None of the values below was calculated or measured; each is a machine-learned estimate of what the named method would yield. Some random noise has been added.

According to ML-estimated r2SCAN, the work of adhesion (energy per area to part the interface into relaxed surfaces, leaving the impurity where the energy is lower) for the Ag(111)/B-ended aluminium diboride-type TiB2(0001) interface after the addition of 10.8 atoms of H per square nanometre (remark: not checked against measurements) equals 0.6 J/m2.
The work of separation after relaxation that ML-estimated r2SCAN+rVV10 assigns to an interface holding Cl at a coverage of 0.48 ML between Ni(001) and MgGa2O4(001) (spinel structure) (remark: this method failed a lab check: a work of adhesion's change between two substrates) is about 0.4 J/m2.
Checked the ML-estimated r2SCAN+rVV10 relaxed separation work (lower of the values for leaving the impurity on the film or on the substrate) for RuAl(110)/orthorhombic perovskite-type LaScO3(001) with 0.81 ML of Si between film and substrate (remark: this method failed a lab check: a work of adhesion's change between two substrates) and got 2.0 J/m2.
According to ML-estimated r2SCAN, the impurity-modified work of separation for the NiAl(110)/anti-rutile-type Ti2N(110) junction incorporating 4.8e14 atoms/cm² of Al (remark: not checked against measurements) equals 2.30 J/m2.
With exchange and correlation described by ML-estimated r2SCAN+rVV10, the relaxed work of adhesion for the Bi(0001)/fluorite-type NiSi2(110) interface after the addition of H at an areal density of 7.3 nm^-2 (remark: this method has passed no lab check, and failed one on pairs that react) is 0.67 J/m².
Applied to the Au(001)-on-ZnF2(110) (rutile structure) interface carrying a sheet density of 6.8e14 Cl atoms per cm² (remark: not checked against measurements), ML-estimated r2SCAN gives the relaxed adhesion energy (work per area to split the interface, minimized over which surface keeps the impurity) as about 0.01 J/m2.
Within the ML-estimated r2SCAN approximation, the interfacial work of separation (both surfaces relaxed, impurity retained by the one that binds it more strongly) for In(101) on zircon-type HfSiO4(101) with 1/4 ML of S where the two meet (remark: not checked against measurements) takes the value 0.9 J/m2.
In the case of the Au(001)/GeO2(100) (rutile structure) stack with 1.2e15 atoms/cm² of B between the layers (remark: not checked against measurements), the work of separation after relaxation from ML-estimated r2SCAN is 0.8 J/m2.
Within the ML-estimated r2SCAN approximation, the work of adhesion (energy per area to part the interface into relaxed surfaces, leaving the impurity where the energy is lower) for C40-type TaSi2(11-21) coated with Al(111), with 5.2e14 atoms/cm² of C at the boundary (remark: not checked against measurements) takes the value about 2.1 J/m2.
The ML-estimated r2SCAN data give the impurity-modified work of separation for Ir(001) deposited over 10.9 N atoms per square nanometre on IrO2(101) (rutile structure) (remark: not checked against measurements) as about 0.62 J/m².
With the ML-estimated r2SCAN functional, the work of separation for a film of Mo(110) on TaN(001) (rock salt structure) with B at an areal density of 9.4 nm^-2 at the interface (remark: not checked against measurements) works out to 3.52 J/m².
For an interface holding 6.9 atoms/nm² of Ti between Pt(001) and Re-ended rhenium diboride-type ReB2(0001) (remark: not checked against measurements), ML-estimated r2SCAN gives the work of separation after relaxation as about 4.6 J/m2.
